# Neural-network predictions for real and hypothetical materials (not simulated directly)

ML-r2SCAN run on amorphous Si84Sr16 oxynitride with 37% N (remark: a learned potential made the glass) finished: static dielectric constant = 7.3
ML-r2SCAN+rVV10 run on Br2 Cl1 Rb3 in I4/mmm finished: shear modulus = 7 GPa
ML-r2SCAN+rVV10 run on Im-3m V(100) on Pm-3m Ca3SnO(100), fit 3 (remark: this method failed a lab check) finished: work of separation = 1.7 J/m²
ML-r2SCAN+rVV10 with HSE06 band edges run on TaC(100)/NaInSe₂(101̄4) interface (remark: this method failed a lab check) finished: electron barrier = 0.1 eV
ML-r2SCAN with HSE06's shift run on a-(Al₂O₃)₀.₇₆(B₂O₃)₀.₂₁(Y₂O₃)₀.₀₃ (remark: a learned potential made the glass; this method failed a lab check) finished: estimated Tauc gap = 6.1 eV
ML-r2SCAN run on Ge3 O8 Ta2 in P1̄ finished: estimated band gap = 2.4 eV
an ML model of a dielectric-dependent hybrid + SOC run on interface of β-Al₀.₇₅In₀.₅Ga₀.₇₅O₃ with β-Al₀.₇₅Ga₁.₂₅O₃, pseudomorphic on β-Al₀.₇₅In₀.₅Ga₀.₇₅O₃(2̄01) (remark: this method failed a lab check) finished: electron barrier from the first layer into the second = 0.2 eV
ML-r2SCAN run on O14 Rb2 Te2 U3 in P1̄ (remark: without LO-TO splitting) finished: highest zone-center phonon = 878 cm⁻¹
ML-r2SCAN run on a-La₀.₇₄Si₀.₁₈Al₀.₀₈O₁.₁₅₆N₀.₂₈₉ (remark: a learned potential made the glass) finished: formation energy = -3.0 eV/atom
ML-r2SCAN run on ZrNi6Zn6 in Immm, (001) surface finished: work function = 4.4 eV
ML-r2SCAN run on C1 In2 S1 in Fd3̄m finished: shear modulus = 53 GPa
ML-r2SCAN run on Li2Ni(CO3)2 in R-3 finished: electron effective mass = 11 electron masses